Formula  Space group  Case  Theory  E$_{f}$ [eV]
Ta$_{2}$CdO$_{6}$  P4$_{2}$/mnm  neutral vacant O site, O-rich limit  ML-r²SCAN  5.0
UNa$_{2}$Br$_{6}$  P4$_{2}$/mnm  neutral vacant Br site, Br-rich limit  ML-r2SCAN+rVV10  2.9
SnZnIrRu  F-43m  neutral vacant Ir site, Ir-rich limit  ML-r²SCAN  0.6
Cu$_{2}$MgGe  Cmcm  neutral vacant Mg site, Mg-rich limit  ML-r²SCAN  1.2
CuCs$_{2}$Br  P4/mmm  neutral vacant Br site, Br-rich limit  ML-r2SCAN+rVV10  4.1
ordered BaHf$_{0.125}$Ti$_{0.875}$O$_{3}$  I4mm  neutral vacant O site, O-rich limit  ML-r²SCAN  5.2
SbSiS3  R-3, #148  V_Sb (q = 0) center, Sb-rich conditions  ML-r2SCAN+rVV10  1.0
V$_{3}$MnS$_{6}$  P6$_{3}$22  neutral vacant Mn site, Mn-rich limit  ML-r²SCAN  2.3
IrMgLiH$_{6}$  P-31c  neutral vacant Ir site, Ir-rich limit  ML-r2SCAN+rVV10  3.8
ordered In$_{0.25}$Al$_{0.75}$As  P-3c1  neutral vacant In site, In-rich limit  ML-r²SCAN  3.7
PdRu$_{5}$Zr$_{6}$  Immm  neutral vacant Zr site, Zr-rich limit  ML-r²SCAN  2.4
Zn$_{2}$Ni$_{9}$W  P4/mmm  neutral vacant W site, W-rich limit  ML-r²SCAN  2.3
ordered Zn$_{0.5}$Cd$_{0.5}$Se$_{0.5}$S$_{0.5}$  P-1  neutral vacant S site, S-rich limit  ML-r2SCAN+rVV10  3.2
ZrV4W  F-43m  neutral V vacancy, V-rich  ML-r²SCAN  2.3
C5H9CdClN2S3  No. 2  neutral Cd monovacancy, Cd-rich conditions  ML-r2SCAN+rVV10  3.3
BaP$_{3}$Cr$_{2}$  P6/mmm  neutral vacant Ba site, Ba-rich limit  ML-r²SCAN  3.7
CdP$_{2}$  Pna2$_{1}$  neutral vacant P site, P-rich limit  ML-r²SCAN  2.5
Ga$_{2}$LiAgS$_{4}$  I-4  neutral vacant Li site, Li-rich limit  ML-r²SCAN  3.3
HfS$_{2}$  R3m  neutral vacant S site, S-rich limit  ML-r2SCAN+rVV10  4.0
V$_{2}$SrO$_{6}$  C2/m  neutral vacant O site, O-rich limit  ML-r²SCAN  3.7
GaCa$_{4}$Li  P-62m  neutral vacant Ga site, Ga-rich limit  ML-r²SCAN  1.7
Al$_{21}$Sc$_{2}$YN$_{24}$  Cm  neutral vacant Sc site, Sc-rich limit  ML-r²SCAN  9.3
VWAlB2  Pmmn  neutral Al vacancy, Al-rich  ML-r²SCAN  1.2
AuSnLi$_{4}$IBr  I4$_{1}$/amd  neutral vacant I site, I-rich limit  ML-r2SCAN+rVV10  3.0
TiRbTe$_{2}$  C2/c  neutral vacant Rb site, Rb-rich limit  ML-r2SCAN+rVV10  2.6
CuAg2P  P63cm  neutral P vacancy, P-rich  ML-r²SCAN  1.1
Al$_{3}$RhCo$_{2}$Hf$_{3}$  P-62m  neutral vacant Co site, Co-rich limit  ML-r²SCAN  1.4
Ga$_{2}$Sr$_{3}$P$_{4}$  C2/c  neutral vacant P site, P-rich limit  ML-r²SCAN  2.8
Ga$_{3}$AgP$_{2}$Se$_{2}$  P-4m2  neutral vacant Se site, Se-rich limit  ML-r2SCAN+rVV10  2.1
La2SeS2  Immm  neutral S vacancy, S-rich  ML-HSE06  4.7
Tm$_{2}$CaO$_{4}$  Pnma  neutral vacant Ca site, Ca-rich limit  ML-r²SCAN  8.7
AgLi$_{2}$P  P6$_{3}$/mmc  neutral vacant Ag site, Ag-rich limit  ML-r²SCAN  0.3